# Values estimated by a neural network (not first-principles results)

1. orthorhombic Ca3Pb2O7 (Cmc21, no. 36): ML-r2SCAN + SOC r2SCAN-calculated gap including spin-orbit effects 1.61 eV
2. triclinic Si2H3KCl8O2 (P-1, no. 2): ML-r2SCAN + SOC r2SCAN-calculated gap including spin-orbit effects 5.85 eV
3. Tl2Ga2SbAsSe5 (P1): ML-r2SCAN + SOC r2SCAN-calculated gap including spin-orbit effects 1.26 eV
4. monoclinic Na2BiAsTe4 (P2/m, no. 10): ML-r2SCAN + SOC r2SCAN-calculated gap including spin-orbit effects 0.70 eV
5. orthorhombic Rb2As2P (Fmmm, no. 69): ML-r2SCAN + SOC r2SCAN-calculated gap including spin-orbit effects 0.71 eV
6. orthorhombic Ba3Ca4O7 (Immm, no. 71): ML-r2SCAN + SOC r2SCAN-calculated gap including spin-orbit effects 2.79 eV
7. orthorhombic CuAlSnS4 (Imma, no. 74): ML-r2SCAN + SOC r2SCAN-calculated gap including spin-orbit effects 0.85 eV
8. rhombohedral Fr6CaCl8 (R-3, no. 148): ML-r2SCAN + SOC r2SCAN-calculated gap including spin-orbit effects 4.85 eV
9. CsScMgSe3 (Cmcm): ML-r2SCAN + SOC r2SCAN-calculated gap including spin-orbit effects 2.19 eV
10. orthorhombic Cs2CN2 (Immm, no. 71): ML-r2SCAN + SOC r2SCAN-calculated gap including spin-orbit effects 3.00 eV
11. orthorhombic Ga8Sb3As2P3 (Pbca, no. 61): ML-r2SCAN + SOC r2SCAN-calculated gap including spin-orbit effects 0.48 eV
12. Ag2ScBiTe4 (I-4): ML-r2SCAN + SOC r2SCAN-calculated gap including spin-orbit effects 0.86 eV